Machine-learning estimates, not calculations

Mo(110)/HfTe₂(0001) by estimated r²SCAN+rVV10 → work of separation 1.5 J m-2
tetragonal PbTiO₃(100)/LaSF(001) by estimated r²SCAN+rVV10 → work of separation 1.1 J m-2
Pt₅Se₄(001)/TaTe₄(100) by estimated r²SCAN+rVV10 → work of separation 0.7 J m-2
Re(0001)/BaWO₄(001) by estimated r²SCAN+rVV10 (remark: this method failed a lab check: work of separation) → work of separation 0.9 J m-2
ScRh₃(100)/PtSn(101̄0) by estimated r²SCAN+rVV10 → work of separation 3 J m-2
CuSe₂(101)/Fe(100) by estimated r²SCAN+rVV10 → work of separation 3 J m-2
ZrS₃(001)/La₂O₂S(0001) by estimated r²SCAN+rVV10 → work of separation 0.4 J m-2
Sn(110)/Pt(100) by estimated r²SCAN+rVV10 → work of separation 3.8 J m-2
Ni(111)/MgAl₂C₂(0001) by estimated r²SCAN+rVV10 (remark: this method failed a lab check: work of separation) → work of separation 2.4 J m-2
Y₄C₅(100)/SrS₂(100) by estimated r²SCAN+rVV10 (remark: this method failed a lab check: work of separation) → work of separation 1.9 J m-2
Pt₂Si(101)/MnIr(110) by estimated r²SCAN+rVV10 → work of separation 3.7 J m-2
Pm-3m NbRh3(110) on Fm-3m Cu(111) by estimated r²SCAN+rVV10 → work of separation 3.6 J m-2
Ti₅Si₄(001)/MgAu(100) by estimated r²SCAN+rVV10 → work of separation 2.8 J m-2
Cmcm ZrGe2(021) on P63/mcm Zr5Al3C(10-10) by estimated r²SCAN+rVV10 → work of separation 2.7 J m-2
CaI₂(0001)/MgSe(100) by estimated r²SCAN+rVV10 → work of separation 0.2 J m-2
Fddd TiGe2(111) on Pnma Sn2S3(001) by estimated r²SCAN+rVV10 (remark: this method failed a lab check: work of separation) → work of separation 0.4 J m-2